# Neural-network predictions for possibly hypothetical materials (not first-principles results)

We ran ML-r²SCAN on Cu1 H1 Li2 O5 P1 in P21/c, no. 14 and found that its specific heat at constant volume at 298 K is 0.83 J/g·K.
We ran ML-r²SCAN on La2SnS5 in Pbam and found that its specific heat at constant volume at 298 K is 0.34 J/g·K.
When Cs1 O6 Sb1 Ti2 in P-1, no. 2 is calculated with ML-r2SCAN+U, the specific heat at constant volume at 298 K is 0.44 J/g·K.
When Cd1 H4 O12 S2 Tb2 in P21/c, no. 14 is calculated with ML-r²SCAN, the specific heat at constant volume at 298 K is 0.47 J/g·K.
We ran ML-r²SCAN on Co1 Cr4 Ga1 S8 in F-43m, no. 216 and found that its specific heat at constant volume at 298 K is 0.52 J/g·K.
When Au7 Cu7 Li6 O32 Rb14 in P-1, no. 2 is calculated with ML-r²SCAN, the specific heat at constant volume at 298 K is 0.38 J/g·K.
When K1 Li1 Na1 P7 in Pbca, no. 61 is calculated with ML-r²SCAN, the specific heat at constant volume at 298 K is 0.76 J/g·K.
When Ag1 Ca2 I1 O6 in Fm-3m, no. 225 is calculated with ML-r²SCAN, the specific heat at constant volume at 298 K is 0.48 J/g·K.
When Al4 Co5 Ga1 in P4/mmm, no. 123 is calculated with ML-r²SCAN, the specific heat at constant volume at 298 K is 0.46 J/g·K.
We ran ML-r²SCAN on As2 Mg1 Zn2 in P-3m1, no. 164 and found that its specific heat at constant volume at 298 K is 0.39 J/g·K.
We ran ML-r²SCAN on Ca1 N6 Zr4 in Cmcm, no. 63 and found that its specific heat at constant volume at 298 K is 0.44 J/g·K.
When Ce1 F4 Na1 in Pnma, no. 62 is calculated with ML-r2SCAN+U, the specific heat at constant volume at 298 K is 0.56 J/g·K.
When Hf3Al3Mo2Pt3O23 in C2/m is calculated with ML-r2SCAN+U, the specific heat at constant volume at 298 K is 0.34 J/g·K.
When Bi4 In1 Se7 in P1, no. 1 is calculated with ML-r²SCAN, the specific heat at constant volume at 298 K is 0.20 J/g·K.
We ran ML-r²SCAN on La6 O5 P2 S4 W1 in C2/m, no. 12 and found that its specific heat at constant volume at 298 K is 0.31 J/g·K.
When Mn2 S4 Zr1 in P-1, no. 2 is calculated with ML-r²SCAN, the specific heat at constant volume at 298 K is 0.48 J/g·K.